Estimated by a model fitted to DFT

Calculations on the P_O-Cr_i complex in α-Al2O3 with ML-predicted HSE06 yield a pair binding energy for a Fermi level at mid-gap of 1.86 eV.
Calculations on Hf occupying one Zr site directly beside the Ba_Zr substitutional defect in baddeleyite (ZrO2) with ML-HSE06 yield a binding energy for Ba_Zr(+2) + Hf_Zr(0) → Ba_Zr–Hf_Zr(+2) of -0.06 eV.